formula  space group  system  theory  E_form [eV]
Sr4In2N  I41/amd  neutral In vacancy, In-rich  ML-r²SCAN  1.9
Al1 Tm1  Pbcm, #57  neutral Al monovacancy, Al-rich  ML-r²SCAN  2.2